Estimates, from a fitted model

For each compound: ML-estimated average atomic volume [Å³]; ML-estimated θ_D [K]
Hf₀.₈₅Sc₀.₁₅Se₁.₉₄₃₄ (P4₂/nmc, No. 137): 24.5 210
BiCsS: 37.3 130
Rb₂H₁₆Sn₃C₄I₈N₄: 20.6 150
Nd₂Te₂P₂O₁₃: 13.46 400
LaRbCO₄: 15.59 330
Rb0.94K0.06F: 22.7 230
K₃As₇: 31.5 170
AgRbSe₅I₄: 34.5 120